Estimated by a model fitted to DFT

{"formula": "tetragonal Mo2N(001)/hexagonal LaSeF(10-10)", "xc": "estimated r²SCAN+rVV10", "remark": "this method failed a lab check: work of separation", "work of separation per unit area [J/m²]": 0.9}
{"formula": "P63/mmc Cr2AlC(0001) on P3121 AlPO4(10-10)", "xc": "estimated r²SCAN+rVV10", "remark": "this method failed a lab check: work of separation", "work of separation per unit area [J/m²]": 0.9}
{"formula": "antifluorite Ir2P(110)/monoclinic TiS3(001)", "xc": "estimated r²SCAN+rVV10", "remark": "this method failed a lab check: work of separation", "work of separation per unit area [J/m²]": 1.2}
{"formula": "TiAl3-type NbGa3(001)/cubic LuMg(111)", "xc": "estimated r²SCAN+rVV10", "work of separation per unit area [J/m²]": 2.5}
{"formula": "Cu3Au-type HfIr3(111)/monoclinic MoO2(100)", "xc": "estimated r²SCAN+rVV10", "work of separation per unit area [J/m²]": 2.8}
{"formula": "L12 VRh3(100)/tetragonal FePt(100)", "xc": "estimated r²SCAN+rVV10", "work of separation per unit area [J/m²]": 5.3}
{"formula": "trigonal CaI2(0001)/hexagonal MgTe(10-10)", "xc": "estimated r²SCAN+rVV10", "work of separation per unit area [J/m²]": 0.2}
{"formula": "pyrite-type PdAs2(110)/cubic LaPb3(110)", "xc": "estimated r²SCAN+rVV10", "work of separation per unit area [J/m²]": 1.7}
{"formula": "rhombohedral PdCoO2(0001)/orthorhombic TiSi(210)", "xc": "estimated r²SCAN+rVV10", "work of separation per unit area [J/m²]": 4.8}
{"formula": "face-centered cubic Pb(111)/hexagonal ZrB2(0001)", "xc": "estimated r²SCAN+rVV10", "work of separation per unit area [J/m²]": 2.6}
{"formula": "hexagonal HfB2(10-11)/rhombohedral NiS(11-20)", "xc": "estimated r²SCAN+rVV10", "work of separation per unit area [J/m²]": 2.6}
{"formula": "cubic CdS(100)/tetragonal AcOBr(001)", "xc": "estimated r²SCAN+rVV10", "work of separation per unit area [J/m²]": 0.6}
{"formula": "rhombohedral KNdTe2(0001)/rhombohedral RbLuS2(0001)", "xc": "estimated r²SCAN+rVV10", "work of separation per unit area [J/m²]": 0.8}
{"formula": "Ir(001) on HfGeO4(112) (scheelite structure)", "xc": "estimated r²SCAN+rVV10", "remark": "this method failed a lab check: a work of adhesion's change between two substrates", "interface separation energy [J/m²]": 2.1}
{"formula": "Pm-3m HoHg(100) on P63/mmc Be(0001)", "xc": "estimated r²SCAN+rVV10", "work of separation per unit area [J/m²]": 2.7}
{"formula": "orthorhombic BaPd(111)/orthorhombic ZrPtGe(001)", "xc": "estimated r²SCAN+rVV10", "work of separation per unit area [J/m²]": 2.2}
{"formula": "hexagonal Mg(0001)/orthorhombic LaInO3(100)", "xc": "estimated r²SCAN+rVV10", "remark": "this method failed a lab check: work of separation", "work of separation per unit area [J/m²]": 1.7}
{"formula": "A15 Nb3Au(111)/tetragonal TaMoN(001)", "xc": "estimated r²SCAN+rVV10", "work of separation per unit area [J/m²]": 2.5}
{"formula": "CsCl-type TiRe(100)/cubic RuSe2(100)", "xc": "estimated r²SCAN+rVV10", "remark": "this method failed a lab check: work of separation", "work of separation per unit area [J/m²]": 3.1}
{"formula": "cubic ThN(111)/hexagonal GaS(0001)", "xc": "estimated r²SCAN+rVV10", "remark": "this method failed a lab check: work of separation", "work of separation per unit area [J/m²]": 1.7}
{"formula": "cubic Ir3Ge7(100)/cubic HoTe(100)", "xc": "estimated r²SCAN+rVV10", "work of separation per unit area [J/m²]": 1.6}
{"formula": "tetragonal YSi2(001)/tetragonal MoSi2(110)", "xc": "estimated r²SCAN+rVV10", "work of separation per unit area [J/m²]": 2.5}